Machine-learning estimates, not calculations

ML-predicted r2SCAN+rVV10 gives monoclinic LaNbO4(110) grown on α-BiTaO4(110) a work of separation of 1.31 J/m².
ML-predicted r2SCAN+rVV10 predicts that orthorhombic CaTiO3(001) grown on orthorhombic LaFeO3(100) has a work of separation of 2.76 J/m².
ML-predicted r2SCAN+rVV10 predicts that Mg(0001)/InTaO4(−111) (wolframite type) (remark: this method failed a lab check: a work of adhesion's change between two substrates) has a work of separation of 1.73 J/m².
ML-predicted r2SCAN+rVV10 gives Re(0001)/MgAl2O4(001) (spinel type) (remark: this method failed a lab check: a work of adhesion's change between two substrates) a work of separation of 0.9 J/m².
ML-predicted r2SCAN+rVV10 predicts that tetragonal FeNi(001) grown on tetragonal ZnGeP2(100) (remark: this method failed a lab check: work of separation) has a work of separation of 2.72 J/m².
ML-predicted r2SCAN+rVV10 predicts that face-centered cubic Ni(110) grown on monoclinic BiVO4(110) (remark: this method failed a lab check: work of separation) has a work of separation of 1.43 J/m².
ML-predicted r2SCAN+rVV10 predicts that cubic PdCu3(100) grown on rhombohedral NaErS2(10-14) (remark: this method failed a lab check: work of separation) has a work of separation of 1.34 J/m².
ML-predicted r2SCAN+rVV10 predicts that NaTl-type LiGa(100) grown on rhombohedral KLaO2(0001) (remark: this method failed a lab check: work of separation) has a work of separation of 0.37 J/m².
ML-predicted r2SCAN+rVV10 predicts that Nb(110)/Ni2Si(210) (Co2Si type) (remark: this method has passed no lab check, and failed one on pairs that react) has a work of separation of 4.37 J/m².
ML-predicted r2SCAN+rVV10 gives hexagonal HfB2(10-11) grown on CdSb-type ZnAs(001) (remark: this method failed a lab check: work of separation) a work of separation of 1.83 J/m².
ML-predicted r2SCAN+rVV10 gives Cr(110)/ZnTiO3(0001) (ilmenite type) (remark: this method failed a lab check: a work of adhesion's change between two substrates) a work of separation of 1.23 J/m².
ML-predicted r2SCAN+rVV10 gives Zr(0001)/Nb2C(0001) (anti-CdI2 type) (remark: this method has passed no lab check, and failed one on pairs that react) a work of separation of 4.47 J/m².